{"formula": "amorphous Si55C25H20 at 2.221 g/cm³", "xc": "ML-DFT-r2SCAN", "remark": "a learned potential made the glass", "static k value": 12.1}
{"formula": "glassy hafnium-silver-selenium (44 at.% Hf, 38 at.% Ag and 18 at.% Se)", "xc": "ML-DFT-r2SCAN", "remark": "a learned potential made the glass", "static k value": 18.8}
{"formula": "glassy Zr₂₄.₇Mg₉.₂Al₃O₆₃.₁", "xc": "ML-DFT-r2SCAN", "remark": "a learned potential made the glass", "static k value": 20.0}
{"formula": "amorphous In24Sb16Te57S3", "xc": "ML-DFT-r2SCAN", "remark": "a learned potential made the glass", "static k value": 29.3}
{"formula": "amorphous Si49Mg33Ca18 oxynitride with 20% N", "xc": "ML-DFT-r2SCAN", "remark": "a learned potential made the glass", "static k value": 8.9}
{"formula": "glassy iron-selenium-sulfur (40 at.% Fe, 33 at.% Se and 27 at.% S)", "xc": "ML-DFT-r2SCAN", "remark": "a learned potential made the glass", "static k value": 13.3}
{"formula": "glassy silicon-arsenic-sulfur (57 at.% Si, 33 at.% As and 10 at.% S)", "xc": "ML-DFT-r2SCAN", "remark": "a learned potential made the glass", "static k value": 12.6}
{"formula": "amorphous Lu65Ti20Si15 oxide", "xc": "ML-DFT-r2SCAN", "remark": "a learned potential made the glass", "static k value": 15.1}